A fitted model's guesses for known or invented materials (not first-principles results)

ScGeTaN$_{4}$ (P4$_{1}$) was studied in ML-r2SCAN, where its hole eff. mass equals 1.1 m0.
Within ML-r2SCAN, VO_x-inserted amorphous SiO$_{2}$/HfO$_{2}$ (remark: a learned potential made the glass; this method failed a lab check; the HfO2 is largely crystalline) is found to have a ΔVt of -0.23 V.
Within ML-r2SCAN with HSE06 band edges, the interface between Y$_{3}$Au$_{2}$ and 3C-SiC(110) (remark: this method failed a lab check) is found to have an n-type Schottky barrier of 0.6 eV.
Within ML-r2SCAN+rVV10, C2/m NbSb2(001) on Fm-3m SrF2(111) (remark: this method failed a lab check) is found to have a work of separation W$_{sep}$ of 0.7 J m⁻².